# Estimates from a network trained on simulations (not first-principles results)

crystal  symmetry  theory  cohesive energy [eV/atom]
Ir5H10N2O6  I-4  ML-r²SCAN+rVV10  4.28